Estimates, from a fitted model

# ML-estimated thermal conductivity [W/(m K)]; ML-estimated Young's modulus [GPa]; ML-estimated energy of formation [eV/atom]; ML-estimated Debye temperature [K]
K9SbTe6 = 0.65 18 -1.02 145
Rb3Bi2I6Br3 = 0.23 17 -1.07 117
Al2Ag5AsSe2O6 = 0.55 61 -1.28 249
Rb2Te3I4O20 = 1.2 55 -0.97 247
ZnSnBi2 = 2.9 44 0.01 165
Er2Yb2Dy2Si6O21 = 3.9 190 -3.54 480
Se2I2O13 [Pba2, #32] = 4.1 56 -0.48 290
RbAgS [Pnma, #62] = 0.72 25 -0.80 162
LiTl3Te2 = 0.50 25 -0.46 112
Tb2Te3 = 1.1 69 -1.60 203
Ba5B2Sb6 = 1.1 42 -0.78 172
Ce0.25La0.75B5.46 = 62 290 -0.56 708
Ca1.96Y2.04Bi3 = 1.3 71 -1.00 198
Ce2Ba2Dy4Pd2O13 = 1.6 170 -3.22 371
Na4ZrF8 = 2.0 60 -3.45 393
Br2LiSSb = 0.69 26 -0.93 175
Ag3VSe4 = 0.75 24 -0.34 148
Hg0.99Mg0.01Te = 1.6 36 -0.17 138
ErAgGe0.9Si0.1 = 1.7 140 -0.66 305
MgCdSn2As4 = 3.6 61 -0.26 244
Cd0.29Mn0.71Te = 1.9 33 -0.51 158
Cd0.1Ba1.9CaBi2 = 0.73 41 -1.03 156
Mg3Cd12Sb4P6 = 1.4 55 -0.28 206
Ag3SbSe4 [I-42m, #121] = 0.48 32 -0.15 158